Compound  Symmetry  Case  Functional  Remark  Result
Y8Bi7S9  P-4m2  -  ML-r²SCAN  -  bulk modulus 68 GPa
Sc  P6_3/mmc, No. 194  isolated La impurity  ML-r²SCAN  -  heat of solution from its element 0.66 eV
amorphous TiO2-Nb2O5 (29 mol% Nb2O5, balance TiO2)  -  -  ML-r2SCAN with HSE06's shift  a learned potential made the glass; this method failed a lab check  predicted Tauc gap 4.06 eV
NiPdRe  Pnma, No. 62  -  ML-GGA-PBEsol  -  resistivity at 300 K 33.1 μΩ cm
Au2Ta  Cmcm, No. 63  (001) facet  an ML model of the study of adsorption in HSE06+D4 (starting from r2SCAN's structures)  -  adsorption energy of H by HSE06+D4 -0.46 eV
CaCo14Ga5Sn7  P2/m, No. 10  (22-1) facet  ML-r²SCAN  -  surface energy 1.20 J/m²
ScSe on N-terminated diamond(001)  -  -  ML-r2SCAN with HSE06 band edges  this method failed a lab check  electron barrier 3.57 eV
SrMg2As2(0001)/orthorhombic perovskite BaTiO3(010)  -  -  ML-r2SCAN+rVV10 with HSE06 band edges  -  valence offset (film less substrate) 3.21 eV
GaO2Sr3  I4mm, No. 107  (103) facet  ML-r²SCAN  -  adsorption energy of O by r2SCAN -2.05 eV
I41/amd YVO4(100) on Pbca ZnAs(001)  -  -  ML-r2SCAN+rVV10 with HSE06 band edges  -  valence offset (film less substrate) -3.81 eV
SiO2/HfO2 (amorphous, oxide dipole layer with Ca/Ba = 50/50)  -  -  ML-r²SCAN  a learned potential made the glass; this method failed a lab check; the HfO2 is largely crystalline  threshold shift -1.165 V
Sc3InO6  Cmc21  -  ML-r²SCAN  -  static dielectric constant 22.5
MgSe2Zn  R3m, No. 160  -  ML-r2SCAN+rVV10  -  shear modulus 21.7 GPa
CaZnF4(112)/CuInSe2(110), fit 2  -  -  ML-r2SCAN+rVV10 with HSE06 band edges  -  valence offset (film less substrate) -4.89 eV
Cl2Co2O3Te  P2_1/m, No. 11  -  ML-r2SCAN+U+rVV10  -  shear modulus 24.5 GPa
BTe  P6_3/mmc, No. 194  (10-11) facet  ML-r2SCAN+rVV10  -  ionization potential 4.95 eV
B2CaO4  I-4, No. 82  -  ML-r²SCAN  -  predicted band gap 7.14 eV
LaSn3–F-terminated diamond(001) interface  -  -  ML-r²SCAN  -  interface energy -3.34 J/m²
CaTiO3/NaSbO3 heterojunction, (001) orientation, at the in-plane lattice constant of BaGeO3  -  -  an ML model of a dielectric-dependent hybrid+SOC  this method failed a lab check  electron barrier from the first layer into the second -1.32 eV
Bi5N2O12  C2/m  -  ML-r²SCAN  -  plasma frequency 1.07 eV
BiO4V  C2/c, No. 15  -  ML-r2SCANh  -  static dielectric constant 45.3
NaSbZn  P6_3/mmc, No. 194  (10-10) facet  ML-r2SCAN+rVV10  -  surface energy 0.61 J/m²
amorphous Si0.38Al0.36Y0.26OxNy (N/(N+O) = 0.31)  -  -  ML-r2SCAN+rVV10  a learned potential made the glass  Young's modulus 135 GPa
Se9Ta2  P-1, No. 2  (100) facet, from the bulk band edges  ML-HSE  -  ionization potential 5.39 eV